Approximate values: calculated results with some random noise added.

The approximate r2SCAN prediction for the segregation energy at the deepest site of Ni-doped Co at 400 K is about -0.4 eV.
Approximate r2SCAN puts the energy relative to the main interface site (in place of Ge, in the second atomic layer of Si0.75Ge0.25) for the Si/Si0.75Ge0.25(001) heterostructure with Tl replacing an interfacial Ge or Si atom (1.66×10¹⁴ per cm²) (remark: the alloy is an ordered stand-in) at 0.0 eV.
Entry for a B_Ge-C_Ge pair in Ge: approximate HSE06 binding energy (positive if they attract) (between neutral defects) = -0.26 eV.
This section concerns MgF2(101) covered by Rh(111) (remark: this method failed a lab check: a barrier's change between two metals on one substrate), whose hole barrier in approximate r²SCAN+rVV10 with HSE06 band edges is about 6.24 eV.
For a Ga_Al-Zn_Al pair in sapphire (Al2O3), the binding energy (positive if they attract) (Ga_Al(0) + Zn_Al(+1) → Ga_Al–Zn_Al(+1)) expected from approximate HSE06 is about -0.1 eV.
Approximate r2SCAN predicts the top of the highest hop in which the guest moves for vacancy-mediated Ta diffusion on the Rh sublattice in Rh to be 1.28 eV.
Method: approximate r2SCAN; property: top of the highest hop in which the guest moves; structure: vacancy-mediated Pt diffusion on the Ti sublattice in C54 TiSi2 (Fddd); value: about 2.00 eV.
Approximate HSE06 transition level above valence band (+1/0) for a Si_Hf-V_Hf pair in hafnon (HfSiO4) (remark: the host may rearrange around Si_Hf–v_Hf(+1)): about 0.9 eV.
The work of separation that approximate r²SCAN+rVV10 assigns to CoSn(10-10) on top of AgGaSe2(110) (remark: this method failed a lab check: work of separation) is about 1.81 J/m².
Approximate r2SCAN | the Si/Si0.75Ge0.25(001) heterostructure with Bi replacing an interfacial Ge or Si atom (1.66×10¹⁴ per cm²) (remark: the alloy is an ordered stand-in) | segregation energy (from the interior of Si0.75Ge0.25) | about 0.0 eV
The approximate HSE06 functional places the transition level below conduction band (0/-1) for S on As's site next to a vacancy of Ga in zinc-blende GaAs (F-43m) at 0.77 eV.
